At the ML-r2SCAN+rVV10 with HSE06 band edges level, the LaOCl(001) (matlockite type)/Cr(110) interface shows an electron barrier of 1.4 eV.
According to ML-r2SCAN, the (0001) surface of Ca3MgPt8 (R-3m) has a work function of 3.1 eV.
According to ML-r2SCAN+D3, amorphous Se0.39Te0.32Ga0.29 (remark: a learned potential made the glass) has a formation energy of -0.3 eV/atom.
At the ML-r2SCAN+rVV10 level, amorphous Se0.63Si0.22Ge0.15 (remark: a learned potential made the glass) shows a formation energy of -0.3 eV/atom.
According to ML-r2SCAN+rVV10, a film of SrHg(100) on ScAl3N4(010) [wurtzite (11-20)] (remark: this method failed a lab check) has a work of separation of 1.1 J/m².
At the ML-HSE06 level, amorphous Se0.74Ga0.26 (remark: a learned potential made the glass) shows an estimated gap without tail states of 1.9 eV.
According to ML-HSE06, BeSe (P21/m, monoclinic) has an electronic permittivity of 5.3.
According to ML-r2SCAN, Na2Ge2Se5 (P1, triclinic) has a mean lattice thermal conductivity with one isotope of each element at 300 K by the Boltzmann equation in r2SCAN of 0.5 W/(m K).
At the ML-r2SCAN level, Au4TiLa2Si3 (P-4m2, tetragonal) shows a plasma frequency of 2.5 eV.
According to ML-r2SCAN, a dilute Mn solute in Nb (Im-3m) has a heat of solution from its element of 0.2 eV.
According to ML-r2SCAN, ZnV4C3 (P63/mmc, hexagonal) has a phonon-limited resistivity at 300 K of 59 μΩ cm.
According to ML-r2SCAN with HSE06's shift, non-crystalline Ta₀.₇₁Si₀.₂₉O₂.₃₅₅ (remark: a learned potential made the glass; this method failed a lab check) has an estimated Tauc gap of 4.9 eV.